Output of a DFT surrogate for materials that may not exist (not calculations)

the radium lead fluoride RaPbF6 [R-3] was studied in ML-r2SCAN shifted to the HSE06 gap, where its photon energy hν at the 10 per micron onset of direct absorption equals 5.95 eV.
Within ML-r2SCAN+U shifted to the HSE06 gap, the chromium scandium oxide CrSc2O6 [P42/mnm] is found to have a photon energy hν at the 10 per micron onset of direct absorption of 2.05 eV.
Within ML-r2SCAN+rVV10 shifted to the HSE06 gap, C11H19NO8 [P21] is found to have a photon energy hν at the 10 per micron onset of direct absorption of 5.56 eV.
Within ML-r2SCAN+rVV10 shifted to the HSE06 gap, the potassium gallium bromide KGaBr3 [P21/m] is found to have a photon energy hν at the 10 per micron onset of direct absorption of 4.68 eV.
Within ML-r2SCAN+rVV10 shifted to the HSE06 gap, K2TiSeS2 [Cmcm] is found to have a photon energy hν at the 10 per micron onset of direct absorption of 2.32 eV.
C7H9NO [Pc] was studied in ML-r2SCAN+rVV10 shifted to the HSE06 gap, where its photon energy hν at the 10 per micron onset of direct absorption equals 4.85 eV.
YbSb2O3(AsO4)(As2O7) [Cc] was studied in ML-r2SCAN+U shifted to the HSE06 gap, where its photon energy hν at the 10 per micron onset of direct absorption equals 5.88 eV.
AlGa2Ag3Se6O18 [P4mm] was studied in ML-r2SCAN shifted to the HSE06 gap, where its photon energy hν at the 10 per micron onset of direct absorption equals 5.35 eV.
Within ML-r2SCAN shifted to the HSE06 gap, the yttrium fluoride YF3 [Cmcm] is found to have a photon energy hν at the 10 per micron onset of direct absorption of 10.21 eV.
the sodium potassium indium iodide Na2K3InI6 [C2/m] was studied in ML-r2SCAN+rVV10 shifted to the HSE06 gap, where its photon energy hν at the 10 per micron onset of direct absorption equals 3.98 eV.
Cs3PbCl7 [P4/mbm] was studied in ML-r2SCAN+rVV10 shifted to the HSE06 gap, where its photon energy hν at the 10 per micron onset of direct absorption equals 3.08 eV.
Within ML-r2SCAN shifted to the HSE06 gap, the hafnium tin tungsten oxide Hf7SnW3O24 [R3] is found to have a photon energy hν at the 10 per micron onset of direct absorption of 3.71 eV.
Within ML-r2SCAN shifted to the HSE06 gap with spin–orbit coupling, the magnesium calcium americium oxide MgCa2AmO6 [Fm-3m] is found to have a photon energy hν at the 10 per micron onset of direct absorption of 3.12 eV.
Within ML-r2SCAN+rVV10 shifted to the HSE06 gap, Ca2Sn3Sb6 [Pnma] is found to have a photon energy hν at the 10 per micron onset of direct absorption of 1.22 eV.
K2BaHg2S4 [P4/mcc] was studied in ML-r2SCAN+rVV10 shifted to the HSE06 gap, where its photon energy hν at the 10 per micron onset of direct absorption equals 3.43 eV.
Within ML-r2SCAN+rVV10 shifted to the HSE06 gap, ordered Rb3Ba1.5Ca0.5US6 [P21] is found to have a photon energy hν at the 10 per micron onset of direct absorption of 3.57 eV.
Within ML-r2SCAN+rVV10 shifted to the HSE06 gap, C3H10Cl3NO3Pd [C2] is found to have a photon energy hν at the 10 per micron onset of direct absorption of 4.20 eV.
Within ML-r2SCAN shifted to the HSE06 gap with spin–orbit coupling, the tin palladium sulfide SnPdS6 [C2/m] is found to have a photon energy hν at the 10 per micron onset of direct absorption of 1.73 eV.
Ga3Sn(MnO3)4 [R32] was studied in ML-r2SCAN shifted to the HSE06 gap, where its photon energy hν at the 10 per micron onset of direct absorption equals 2.04 eV.
Within ML-r2SCAN+U shifted to the HSE06 gap, Li3V2(AsO4)3 [P21/c] is found to have a photon energy hν at the 10 per micron onset of direct absorption of 5.05 eV.
Within ML-r2SCAN+rVV10 shifted to the HSE06 gap, O15H20N4 [C2/m] is found to have a photon energy hν at the 10 per micron onset of direct absorption of 6.72 eV.
Within ML-r2SCAN shifted to the HSE06 gap, YTiO3F [C2/m] is found to have a photon energy hν at the 10 per micron onset of direct absorption of 5.54 eV.
Within ML-r2SCAN shifted to the HSE06 gap, the lithium scandium zirconium selenide Li3Sc3ZrSe8 [R-3m] is found to have a photon energy hν at the 10 per micron onset of direct absorption of 2.58 eV.
Within ML-r2SCAN shifted to the HSE06 gap, Rb3(B12H12)F [R-3m] is found to have a photon energy hν at the 10 per micron onset of direct absorption of 7.49 eV.